Machine-learning estimates, not calculations

According to estimated r2SCAN+rVV10, orthorhombic W2C(111) covered by cubic HfRu(110) has a work of separation W_sep of 4.39 J/m².